Estimated by a model fitted to DFT

- rhombohedral LaAlO3, substitutional Sc on the La sublattice paired with W at a La site: surrogate HSE06 (remark: shallow levels aren't counted) transition level below conduction band (+2/+1) 2.26 eV